Rough figures, taken from calculations and perturbed at random

When a complex of the Ga_As substitutional defect and a vacant As site at nearest-neighbour separation in zinc-blende GaAs (F-43m) is calculated with approximate HSE06 (remark: Ga_As–v_As can rearrange into a lower defect), the +1/0 level relative to the VBM is 0.55 eV.

We ran approximate r2SCAN on N migration by the vacancy mechanism in SiC (F-43m) (3C, on Si's site, paired with a vacancy of Si, charge +1, unpaired electrons: 2) (remark: In r2SCAN a form with the empty site further from the guest, or the host further rearranged, lies up to 0.4 eV below the lowest compact form; In r2SCAN the search met a form with two or more host atoms on other elements' sites, 6.0 eV under the path's top; The r2SCAN search in 128 sites also met a path whose top is at only about 4.5 eV) and found that its energy barrier for diffusion (excluding formation) (in all three dimensions) is 5.61 eV.

When B on the Ga sublattice as a nearest neighbour of one Ga atom in an interstitial position in wurtzite GaN is calculated with approximate HSE06 (remark: B_Ga–Ga_i(+3) has rearranged away from the named sites), the binding energy at E_F = mid-gap is 3.25 eV.

When substitutional O on the N site next to N substituting for O in orthorhombic Si2N2O is calculated with approximate HSE06, the stabilization energy of the pair in N_O(-1) + O_N(+1) → N_O–O_N(0) is 1.29 eV.

When an extra, interstitial nitrogen atom paired with an extra, interstitial nitrogen atom in monoclinic HfO2 is calculated with approximate HSE06 (remark: the host may rearrange around N_i–N_i(-4); N_i–N_i(-4) may not be converged; N_i–N_i(-6) can rearrange into a lower defect; N_i–N_i(-6) is lower with its parts further apart; the host may rearrange around N_i–N_i(-6); N_i–N_i(-6) may not be converged), the ε(-4/-6) − E_V is 5.35 eV.

We ran approximate HSE06 on the Hf_Zr substitutional defect and substitutional La on the Zr site side by side in m-ZrO2 and found that its stabilization energy of the pair in Hf_Zr(0) + La_Zr(0) → Hf_Zr–La_Zr(0) is 0.24 eV.

When one C atom in place of a host Al atom adjacent to substitutional Cl on the O site in α-Al2O3 is calculated with approximate HSE06 (remark: C_Al–Cl_O can rearrange into a lower defect), the transition level for +1/0 relative to the VBM is 4.61 eV.

When a complex of Sn substituting for Si and interstitial Li in α-quartz SiO2 (P3221) is calculated with approximate HSE06, the thermodynamic charge transition level (+1/0) from the valence band is 5.13 eV.

We ran approximate HSE06 on the Al_Sc-Mg_Sc pair in bixbyite Sc2O3 (remark: the host may rearrange around Al_Sc–Mg_Sc(+1); the host may rearrange around Al_Sc–Mg_Sc(+2)) and found that its transition level above valence band (+2/+1) is 0.63 eV.

We ran approximate HSE06 on a nearest-neighbor pair of Hf on the Ga site and F replacing an O atom in β-Ga2O3 (remark: F_O–Hf_Ga(0) has rearranged away from the named sites; at or just beyond a band edge in HSE06) and found that its +2/0 ionization level above the VBM is 4.45 eV.

We ran approximate HSE06 on the In monovacancy and C substituting for P on neighbouring sites in zinc-blende InP (remark: C_P–v_In(0) can rearrange into a lower defect; C_P–v_In can rearrange into a lower defect) and found that its charge transition level (0/-3) below the conduction band minimum is -0.07 eV.

We ran approximate HSE06 on Zn at a site normally held by Si immediately neighbouring a single Ga atom replacing Si in diamond cubic Si (Fd-3m) and found that its binding energy of the 0 complex is 0.89 eV.

When S on Ge's site next to a vacancy of Ge in diamond-cubic Ge (Fd-3m) is calculated with approximate HSE06, the binding energy for all-neutral constituents is 2.67 eV.

When vacancy-mediated arsenic diffusion in BN (F-43m) (zinc-blende, on N's site, paired with a vacancy of N, charge +1) is calculated with approximate HSE06, the migration enthalpy (in all three dimensions) is 7.02 eV.

When S_N bound to a nearest-neighbour N vacancy in TiN (Fm-3m) (rock-salt) is calculated with approximate r2SCAN, the energy barrier for diffusion (excluding formation) (in all three dimensions) is 4.13 eV.

We ran approximate HSE06 on a nearest-neighbor pair of an extra, interstitial hydrogen atom and a tantalum atom occupying a hafnium site in HfZrO4 (Pc) (an ordered alloy) and found that its E_C − ε(-1/-2) is 0.93 eV.

We ran approximate HSE06 on Zn on Cu's site next to interstitial H in cuprite Cu2O and found that its transition level above valence band (0/-1) is 2.17 eV.

We ran approximate r2SCAN on W_Rh with a neighbouring V_Rh in Rh (fcc) and found that its rate-limiting migration barrier (in all three dimensions) is 2.3 eV.

We ran approximate HSE06 on B substituting for C next to Mg substituting for C in diamond and found that its binding energy of the +1 complex is 2.98 eV.

We ran approximate r2SCAN on C(O) diffusing via V(O) in the -2 charge state in BeO (wurtzite) (remark: At the highest saddle the closed shell isn't the lowest electronic state) and found that its migration barrier (within the (0 0 1) plane) is 5.33 eV.

When Zr_i in the +4 charge state in rhombohedral LaAlO3 is calculated with approximate r2SCAN (remark: In r2SCAN a form with the displaced host atom further from the guest, or the host further rearranged, lies up to 0.5 eV below the lowest compact form), the kinetic barrier to long-range diffusion (in all three dimensions) is 2.91 eV.

When a H interstitial next to an extra, interstitial H atom in molybdenite (MoS2) (P63/mmc) is calculated with approximate HSE06, the binding energy (positive if they attract) (between neutral defects) is 2.38 eV.

When Hf on La's site next to interstitial H in hexagonal La2O3 is calculated with approximate HSE06, the ε(+2/0) above the valence band maximum is 4 eV.

We ran approximate r2SCAN on Pt on Ta moving with a neighbouring V_Ta in TaN (P-6m2) (WC-type) and found that its migration energy (within the (0 0 1) plane) is 3.06 eV.

We ran approximate HSE06 on F migration by the interstitial mechanism in AlAs (F-43m) (zinc-blende, charge -1) and found that its hopping barrier for long-range diffusion (in all three dimensions) is 1.62 eV.

When mobile interstitial Ag with charge +2 in TiO2 (anatase, unpaired electrons: 1) is calculated with approximate HSE06, the migration enthalpy (in all three dimensions) is 1.21 eV.

We ran approximate HSE06 on Hf on the In sublattice and the In monovacancy side by side in InGaZnO4 (P2/m) (an ordered alloy) (remark: Hf_In–v_In can rearrange into a lower defect) and found that its binding energy of the -1 complex is 1.23 eV.

When the Be_Al-Y_Al complex in wurtzite AlN is calculated with approximate HSE06, the binding energy for E_F pinned at mid-gap is 0.04 eV.

We ran approximate HSE06 on a Ti atom occupying a Mg site next to a missing Mg atom in rock-salt MgO and found that its binding energy (positive if they attract) (Ti_Mg(+1) + v_Mg(-2) → Ti_Mg–v_Mg(-1)) is 0.97 eV.

We ran approximate r2SCAN on interstitial zinc diffusion in Y2O3 (Ia-3) (bixbyite, charge 0) (remark: In r2SCAN a form with the displaced host atom further from the guest, or the host further rearranged, lies up to 0.4 eV below the lowest compact form) and found that its diffusion barrier (in all three dimensions) is 0.42 eV.

We ran approximate HSE06 on a complex of B at a Si site and C in place of one Si atom in beta-Si3N4 (P63/m) and found that its thermodynamic -2/-3 level above the valence band is 4.99 eV.

We ran approximate HSE06 on O occupying one F site and a single Ca vacancy on neighbouring sites in fluorite CaF2 (remark: O_F–v_Ca(-3) may not be converged; O_F–v_Ca can rearrange into a lower defect) and found that its position of the -2/-3 level above the VBM is 6.08 eV.